# Values estimated by a neural network for real and hypothetical materials

ML-DFT-r2SCAN gives amorphous Zn–B–In–O (19.8 at.% Zn, 13.6 at.% B, 10.5 at.% In and 56 at.% O) (remark: a learned potential made the glass) a static dielectric constant of 11.1.
ML-r2SCAN+rVV10 predicts that the Pt3Sn(111)–MgCO3(10−14) (calcite type) interface (remark: this method failed a lab check) has a work of interfacial separation per unit area of 0.50 J/m².
ML-r2SCAN+rVV10 with HSE06 band edges predicts that a film of cubic C(110) on NbBO4(100) has a valence-band edge of C above that of NbBO4 of 2.05 eV.
ML-DFT-HSE06 gives Ruddlesden-Popper Sr3Mn2O7 an electronic part of the relative permittivity (ε_el) of 5.61.
ML-r2SCAN+rVV10 with HSE06 band edges gives the Bi(0001)–LaAlO3(10−14) (rhombohedral perovskite type) interface a Schottky barrier to the conduction band of 1.85 eV.
ML-DFT-r2SCAN gives V at infinite dilution in Pt [I41/amd, tetragonal] a solution energy E_sol (elemental solute reference) of -2.59 eV.
ML-r2SCAN with HSE06 band edges predicts that a S substitutional on As in As1 Mg1 Na1 [F-43m, cubic] (in the growth that favours it most) (remark: further charges may be stable) has a formation energy for E_F in the middle of the band gap of 0.20 eV.
ML-DFT-r2SCAN predicts that a (001)-oriented Cu1 Hf1 Si2 surface [P4/nmm, tetragonal] has a γ_surf of 1.91 J/m².
ML-DFT-r2SCAN predicts that Si and Ti on each other's sites in Ti5Si3 [P63/mcm] (charge: 0) has an E_f (close antisite pair) of 4.32 eV.
ML-r2SCANh gives Bi3 Cs10 Ga1 Sb7 Y3 [Pccm, orthorhombic] an electronic part of the relative permittivity (ε_el) of 6.00.
ML-DFT-r2SCAN gives Al6 Au4 Pt2 Sb4 Zn3 [I-4, tetragonal] a predicted VBM–CBM gap of 0.00 eV.
ML-DFT-r2SCAN predicts that a (001)-oriented Ba5 P6 Ti2 surface [P-1, triclinic] has an ionization potential of 2.76 eV.
ML-DFT-r2SCAN predicts that Re-doped Pd at 500 K has a grain boundary segregation free energy of -0.18 eV.
ML-DFT-HSE06 predicts that a vacancy on the Pd sublattice in O8 Pd3 Ta2 [P1, triclinic] (remark: further charges may be stable) has an E(-/0) - E_VBM of 0.37 eV.
ML-DFT-r2SCAN predicts that VH2 on InAlAs2(110) has an interfacial energy of 1.22 J/m².
ML-r2SCAN+rVV10 predicts that C12H13NTeS [P21, monoclinic] has a modulus of elasticity in shear of 4.71 GPa.
ML-DFT-r2SCAN predicts that Tb3CuSiS7 [P63] (remark: without LO-TO splitting) has a highest-frequency Γ mode without LO–TO splitting of 556 cm⁻¹.
ML-r2SCAN with HSE06 band edges gives a Sc3Si5/3C-SiC(001) Schottky contact (remark: this method failed a lab check) a Schottky barrier to the conduction band of 0.08 eV.
ML-DFT-r2SCAN predicts that Ag2 In1 La1 [P63/mmc, hexagonal] has a Drude plasma energy ħΩ_p of 4.01 eV.
ML-r2SCAN+rVV10 predicts that amorphous TaTeS (atomic ratio Ta:Te:S = 40:7:53) (remark: a learned potential made the glass) has a Young's modulus of 74 GPa.
ML-r2SCAN+rVV10 with HSE06 band edges predicts that a film of Mg2NF(001) on CuInTe2(001), fit 2 has a valence-band edge of Mg2NF above that of CuInTe2 of -0.89 eV.
ML-r2SCAN+rVV10 with HSE06 band edges gives a film of rhombohedral Ga2O3(01-12) on trigonal La2O3(0001) a valence-band edge of Ga2O3 above that of La2O3 of -0.76 eV.
ML-r2SCAN with HSE06 band edges predicts that a MnSb/SiGe(110) Schottky contact (remark: this method failed a lab check) has a Schottky barrier to the conduction band of 0.63 eV.
ML-r2SCAN+rVV10 gives amorphous Si–K–Bi–O–N (23.5 at.% Si, 12 at.% K, 10.6 at.% Bi, 24.3 at.% O and 29.7 at.% N) (remark: a learned potential made the glass) a Young's modulus of 70 GPa.